Machine-learning estimates, not calculations

Compound	Functional	Remark	Result
ZrH<sub>2</sub>(101) on top of K<sub>2</sub>PtS<sub>2</sub>(011)	estimated r²SCAN+rVV10	this method failed a lab check: work of separation	work per unit area to separate the interface into two free surfaces 0.61 J m⁻²
interface between Tl(0001) and Y<sub>2</sub>Si<sub>2</sub>O<sub>7</sub>(110)	estimated r²SCAN+rVV10	this method failed a lab check: a work of adhesion's change between two substrates	reversible work per unit area to separate the interface into two free surfaces 0.5 J m⁻²
interface between Ag(111) and Sn-terminated SrSnO<sub>3</sub>(010)	estimated r²SCAN+rVV10	this method failed a lab check: a work of adhesion's change between two substrates	reversible work per unit area to separate the interface into two free surfaces 1.19 J m⁻²
Zn(10-10) on top of TeO<sub>3</sub>(01-12)	estimated r²SCAN+rVV10	this method failed a lab check: work of separation	work per unit area to separate the interface into two free surfaces 3.33 J m⁻²
C2/m TaSb2(10-1) on P-3m1 PtTe2(0001)	estimated r²SCAN+rVV10	-	work per unit area to separate the interface into two free surfaces 0.43 J m⁻²
CoSi(110) on top of Ni<sub>3</sub>P(110)	estimated r²SCAN+rVV10	-	work per unit area to separate the interface into two free surfaces 2.75 J m⁻²
R-3m B(01-12) on Fm-3m HoN(100)	estimated r²SCAN+rVV10	-	work per unit area to separate the interface into two free surfaces 3.35 J m⁻²
InTe(111) on top of Gd<sub>2</sub>BiO<sub>2</sub>(103)	estimated r²SCAN+rVV10	-	work per unit area to separate the interface into two free surfaces 0.74 J m⁻²
RbLuSe<sub>2</sub>(0001) on top of Na<sub>2</sub>S(111)	estimated r²SCAN+rVV10	-	work per unit area to separate the interface into two free surfaces 0.53 J m⁻²
Fd-3m LuRh2(111) on Im-3m K(110)	estimated r²SCAN+rVV10	-	work per unit area to separate the interface into two free surfaces 1.31 J m⁻²
I4/mmm TiAl3(001) on Pm-3m MgAu(100)	estimated r²SCAN+rVV10	-	work per unit area to separate the interface into two free surfaces 2.7 J m⁻²
Nb<sub>3</sub>Au(110) on top of Cu<sub>2</sub>ZnSnS<sub>4</sub>(100)	estimated r²SCAN+rVV10	this method failed a lab check: work of separation	work per unit area to separate the interface into two free surfaces 2.91 J m⁻²